Calculated results with some random noise added

{"formula": "alpha-GaN", "case": "In_Ga-Mg_Ga complex", "xc": "approximate HSE", "remark": "a level of In_Ga–Mg_Ga(0) may be missing", "binding energy (energy released on pairing) for (In_Ga–Mg_Ga)⁰ formed from In_Ga⁰ + Mg_Ga⁰ [eV]": 0.44}
{"formula": "quartz (SiO₂)", "sg": "P3₂21, no. 154", "case": "V_O-V_Si complex", "xc": "approximate HSE", "binding energy (energy released on pairing) for (V_O–V_Si)⁰ formed from V_O⁰ + V_Si⁰ [eV]": 5.25}